{"compound": "InAlSnO5", "space_group": "Cc", "method": "ML-r2SCAN", "remark": "without LO-TO splitting", "highest zone-center phonon [cm⁻¹]": 790}
{"compound": "Pd5Au4Bi", "space_group": "P4/mmm", "method": "ML-r2SCAN", "remark": "without LO-TO splitting", "highest zone-center phonon [cm⁻¹]": 186}